# Surrogate-model predictions for possibly hypothetical materials

According to ML-r²SCAN, Tb and Co on each other's sites in Tb2FeCoSi2 (space group Pmn21) (charge: 0) has an energy to exchange two nearby atoms of 3.17 eV.
According to ML-r2SCAN+rVV10 with HSE06 band edges, a K antisite on the Ta site in KTaSe3 (space group Pnma) (defect formation energy minimized over growth conditions) (remark: further charges may be stable) has a formation energy with Fermi level in mid gap of 2.67 eV.